Estimated by a model fitted to DFT

## TiAlN2(001) [rock salt (100)]/PrCd(100) junction
ML-r2SCAN+rVV10 results
work of separation: 1.66 J/m²

## Ru2B3(10-12)/cubic PbTiO3(100) junction
ML-r2SCAN+rVV10 results
remark: this method failed a lab check: work of separation
work of separation: 2.44 J/m²

## TaB2(10-11)/BaBiO3(111) junction
ML-r2SCAN+rVV10 results
remark: this method failed a lab check: work of separation
work of separation: 2.83 J/m²

## SiSe2(110)/BeSe(110) junction
ML-r2SCAN+rVV10 results
work of separation: 0.22 J/m²

## Ta-terminated tungsten carbide-structured TaN(0001)–Pt(001) interface
ML-r2SCAN+rVV10 results
remark: this method has passed no lab check, and failed one on pairs that react
work of separation: 6.88 J/m²

## NaF(100)/BeO(10-10) junction
ML-r2SCAN+rVV10 results
work of separation: 0.62 J/m²

## Ti(0001) on Si3N4(10−10) (α-silicon nitride structure)
ML-r2SCAN+rVV10 results
remark: this method failed its lab check
work of separation: 3.93 J/m²

## YAlO3(100)–Au(111) interface
ML-r2SCAN+rVV10 results
remark: this method failed a lab check: a work of adhesion's change between two substrates
work of separation: 0.98 J/m²